# Approximate values from a learned model for possibly hypothetical materials (not first-principles results)

lithium scandium hafnium selenide (Li3Sc3HfSe8) (R-3m, rhombohedral), substitutional iron on the lithium site by ML-r2SCAN+rVV10 with HSE06 band edges (remark: further charges may be stable) → transition level above valence band (0/-1) 1.81 eV
C3H7NO4 (Pna21, orthorhombic), hydrogen on the carbon site by ML-HSE06 hybrid DFT (remark: further charges may be stable) → transition level above valence band (0/-1) 2.06 eV
Bi2InO9SbSr2 (P-1, triclinic), substitutional nickel on the strontium site by ML-r2SCAN with HSE06 band edges (remark: further charges may be stable) → transition level above valence band (0/-1) 2.81 eV
calcium thiogallate (CaGa2S4) (Fddd, orthorhombic), substitutional fluorine on the sulfur site by ML-HSE06 hybrid DFT (remark: further charges may be stable) → transition level above valence band (0/-1) 2.61 eV
Cs8NaCuSe2S4 (R3m), Ca on Na's site by ML-HSE06 hybrid DFT (remark: further charges may be stable) → transition level above valence band (0/-1) 2.08 eV
AgCuGaInTe4 (I-4, tetragonal), substitutional nitrogen on the tellurium site by ML-HSE06 hybrid DFT (remark: further charges may be stable) → transition level above valence band (0/-1) 0.03 eV
Ag2GeMgS4 (I-4, tetragonal), substitutional oxygen on the sulfur site by ML-r2SCAN with HSE06 band edges (remark: further charges may be stable) → transition level above valence band (0/-1) 2.44 eV
Ge2HfO8Zr (I-42m, tetragonal), germanium on the zirconium site by ML-HSE06 hybrid DFT (remark: further charges may be stable) → transition level above valence band (0/-1) 4.28 eV